Surrogate-model predictions

[surrogate HSE06 hybrid DFT] orthorhombic HfO2 (Pca2_1, No. 29), (Te_O + Y_Hf) complex: pairing energy (energy released on pairing) for Te_O^{••} + Y_Hf′ → (Te_O-Y_Hf)^{•} = 0.7 eV